Surrogate-model predictions

ML-r2SCAN+rVV10 predicts that cubic Ba<sub>2</sub>MgWO<sub>6</sub>(100) on perovskite PrScO<sub>3</sub>(101) has a work of interfacial separation of 2.38 J m-2.
ML-r2SCAN+rVV10 predicts that P-3m1 SrMg2As2(0001) on P63/mmc MoSe2(0001) has a work of interfacial separation of 0.44 J m-2.
ML-r2SCAN+rVV10 gives trigonal La<sub>2</sub>O<sub>3</sub>(0001) on rhombohedral ScAlCO(01-12) a work of interfacial separation of 0.96 J m-2.
ML-r2SCAN+rVV10 gives Fm-3m YSb(100) on Fm-3m NbN(100) a work of interfacial separation of 1.21 J m-2.
ML-r2SCAN+rVV10 gives Fm-3m PtSn2(110) on C2/c BiO2(11-1) (remark: this method failed a lab check: work of separation) a work of interfacial separation of 1.6 J m-2.
ML-r2SCAN+rVV10 predicts that L12 NbRh<sub>3</sub>(110) on hexagonal Ho(10-10) has a work of interfacial separation of 4.51 J m-2.
ML-r2SCAN+rVV10 predicts that monoclinic As<sub>2</sub>S<sub>3</sub>(010) on cubic TiNiSn(110) has a work of interfacial separation of 1.84 J m-2.
ML-r2SCAN+rVV10 predicts that Pnma SrRuO3(100) on F-43m ZrCoBi(110) (remark: this method failed a lab check: work of separation) has a work of interfacial separation of 2.15 J m-2.